These notes report only estimates from a machine-learned model of what the named methods would give, not calculations or measurements. Some random noise has been added.

Q: What is the ML-predicted r2SCAN relaxed adhesion energy (work per area to split the interface, minimized over which surface keeps the impurity) for Li(110)/TaN-ended ε-Fe2N-type Ta2N(-12-11) with 0.33 ML of F between film and substrate (remark: not checked against measurements)? A: about 1.8 J/m².
In ML-predicted HSE06, the stepwise interstitial binding energy associated with the Pt_i defect trapped by a monovacancy with four Al substituted in its first shell in Si (Fd-3m) (remark: all defects neutral) is 3.7 eV.
We consider a substitutional Ge atom where TiB2 meets Si(111) (remark: an idealized interface), for which the ML-predicted r2SCAN segregation energy is -0.1 eV.
The value we adopt for the ML-predicted HSE06 neutral-pair binding energy of the Au-on-Cd substitution as a nearest neighbour of an empty Cd lattice site in zinc-blende CdTe is -0.3 eV.
The ML-predicted r2SCAN value of the dopant segregation energy (best interface site relative to the semiconductor interior, negative if the interface is preferred) for Zn at a site normally held by Si at the interface that Si(110) forms with Ti3Cu4 (relaxed from COD 1525233) (remark: an idealized interface) is -1.8 eV.
The ML-predicted HSE06 value of the pair binding energy (energy of the isolated neutral defects minus that of the neutral pair) for Cd on the Si sublattice immediately neighbouring Zn at a site normally held by Si in silicon is about 1.64 eV.
The entry for the first-neighbour pair formed by an added O atom on top of the layer and Au substituting for W in monolayer WSe2 records the ML-predicted HSE06 pair stabilization energy (energy saved by combining two neutral defects into a neutral complex) as 0.33 eV.
The impurity-modified work of separation that ML-predicted r2SCAN assigns to a film of Ta(110) on MoSi2(001) (molybdenum disilicide structure) with an amount of F equivalent to 0.42 ML at the interface (remark: not checked against measurements) is about 1.2 J/m².
The interstitial binding energy (relative to the existing neutral cluster and a distant neutral interstitial, positive if bound) for an extra Zn atom between lattice sites held at a single GeV defect in Si (Fd-3m), according to ML-predicted HSE06, is 5.3 eV.
